formula, space group, case, theory, result
CsCuAlO3, Pmma, -, ML-r2SCAN+U, estimated bandgap energy 2.1 eV
Li2Ta2TeO9, R3c, (11-20) facet, ML-r²SCAN, IP 7.6 eV
amorphous As62Al26Mg12 oxide, -, -, an ML model of a learned potential, mass density 3.4 g/cm³
Sc2Ti2N3, I4/mmm, -, ML-r²SCAN, incompressibility 194 GPa